ML estimates (not first-principles results)

Calculations on orthorhombic Sc6Zn5Al (Cmmm) with ML-r²SCAN yield a resistivity ρ at 300 K of 32.7 μΩ cm.